Estimates from a network trained on simulations (not calculations):

formula & space group & theory & electron effective mass in the ab plane [m₀] \\
\hline
KGaSi & P6_3/mmc & ML-r2SCAN meta-GGA & 0.251 \\
BaHg2CdF8 & I-4m2 & ML-r2SCAN meta-GGA & 0.47 \\
CaCuTeBr & P31 & ML-r2SCAN meta-GGA & 0.54 \\
HTi3O6 & R-3 & ML-r2SCAN+U & 5.3 \\
SrHfP2 & I-42d & ML-r2SCAN meta-GGA & 0.78 \\
K3NbTe3O & P-42m & ML-r2SCAN+rVV10 & 1.22 \\
Fr2HCl & R-3m & ML-r2SCAN+rVV10 & 0.48 \\
Pa3In6Ga9Cl14F18 & R3 & ML-r2SCAN+rVV10 & 15.3 \\
LaAgSe2 & I4_1md & ML-r2SCAN+rVV10 & 0.36 \\
LiSrAgH4 & P3m1 & ML-r2SCAN meta-GGA & 0.65 \\
ordered Ge2CoW0.5Mo0.5O6 & P4/m & ML-r2SCAN meta-GGA & 4.2 \\
Sc2ReO5 & I4/m & ML-r2SCAN meta-GGA & 3.0 \\